Neural-network predictions for known or invented materials:

## ordered Sr2.4Ca3.6CuNi in #111
ML-r²SCAN+rVV10 results
ρλ product along the best axis: 32.9 ×10⁻¹⁶ Ω m²

## cubic CsH (100)/cubic SiGe (110) interface
ML-r²SCAN+rVV10 results
minimum atom–atom distance between film and substrate: 2.72 angstrom

## monoclinic NbSb2 (001)/tetragonal TiAlN2 (001) [rock salt (100)] interface
ML-r²SCAN+rVV10 results
contact potential: 2.19 eV

## ordered Hf0.5Zr0.5CoIrBi in #115
ML-r²SCAN results
relative change in magnetic moment per unit volumetric strain, (dM/M)/(dV/V): 0.89

## NiAl (110) bonded to Ti-terminated TiB2 (0001)
ML-r²SCAN+rVV10 results
interfacial distance: 2.22 angstrom

## Sr2MnGe3(PO4)6 in #2
ML-r²SCANh results
largest site-resolved magnetic moment: 4.3 Bohr magnetons

## RbFe3Te3 in #11
ML-r²SCAN+rVV10 results
highest phonon frequency ω_max: 254 cm⁻¹

## LaY2Mg3Al3Pt6 in #146
ML-r²SCAN results
spin-orbit-corrected formation energy per atom: -1.07 eV atom⁻¹

## Er3Ti2Cd5Cu20 in #216
ML-r²SCAN results
percentage of solar radiation absorbed by an opaque slab: 32.6 %

## amorphous In14Sb4Te82 (at.%)
ML-r²SCAN+rVV10 results
remark: a learned potential made the glass
average atomic coordination: 2.7

## W6NiGa in #200
ML-r²SCAN results
bulk modulus of elasticity: 289 GPa

## ordered K0.5Na1.5WBr1.5Cl4.5 in #136
ML-r²SCAN+U results
hole effective mass along the c axis: 5.5 m_e